Surrogate-model predictions

Within ML-estimated r2SCAN+rVV10, cubic Cr (110)/tetragonal MnPt (110) is found to have a W_sep of 4.22 J m⁻².
Within ML-estimated r2SCAN+rVV10, P63/mmc Nb4AlC3(0001) on P-3m1 CaMg2N2(10-11) (remark: this method failed a lab check: work of separation) is found to have a W_sep of 1.3 J m⁻².
orthorhombic Ti₃B₄ (001)/W (110) (Im-3m) was studied in ML-estimated r2SCAN+rVV10, where its W_sep equals 4.12 J m⁻².
Within ML-estimated r2SCAN+rVV10, hexagonal LaCu₂ (0001)/tetragonal CuAl₂ (110) is found to have a W_sep of 2.72 J m⁻².
Within ML-estimated r2SCAN+rVV10, hexagonal LaSeF (0001)/tetragonal Ba₄As₂O (110) is found to have a W_sep of 1.23 J m⁻².
Within ML-estimated r2SCAN+rVV10, hexagonal Ti₂AlN (10-10)/cubic HfN (100) is found to have a W_sep of 1.43 J m⁻².
P6/mmm ThIr5(0001) on P-3m1 CaMg2Sb2(0001) was studied in ML-estimated r2SCAN+rVV10 (remark: this method failed a lab check: work of separation), where its W_sep equals 3.14 J m⁻².
Within ML-estimated r2SCAN+rVV10, I41md TaAs(001) on Pmc21 ScAlN2(110) [wurtzite (10-10)] (remark: this method failed a lab check: work of separation) is found to have a W_sep of 2.95 J m⁻².
Within ML-estimated r2SCAN+rVV10, orthorhombic LaRh (010)/cubic CsPbCl₃ (100) (remark: this method failed a lab check: work of separation) is found to have a W_sep of 1.11 J m⁻².
Cmcm HfSi2(010) on P42/mmc PtS(110) was studied in ML-estimated r2SCAN+rVV10 (remark: this method failed a lab check: work of separation), where its W_sep equals 3.43 J m⁻².
Within ML-estimated r2SCAN+rVV10, cubic LiZn (100)/cubic Nb (110) is found to have a W_sep of 2.33 J m⁻².
cubic Ti₃AlC (100)/cubic ScPd₃ (100) was studied in ML-estimated r2SCAN+rVV10, where its W_sep equals 4.75 J m⁻².
P-43m Cu3NbSe4(100) on I4mm Pb2ZrTiO6(110) [perovskite (100)] was studied in ML-estimated r2SCAN+rVV10, where its W_sep equals 0.93 J m⁻².
Within ML-estimated r2SCAN+rVV10, rhombohedral BaGeF₆ (01-12)/cubic RbCl (100) is found to have a W_sep of 0.35 J m⁻².
trigonal Sc₂C (0001)/tetragonal TiGa₃ (001) was studied in ML-estimated r2SCAN+rVV10, where its W_sep equals 3.05 J m⁻².
Within ML-estimated r2SCAN+rVV10, rhombohedral PdCoO₂ (0001)/cubic PrHg (110) is found to have a W_sep of 4.3 J m⁻².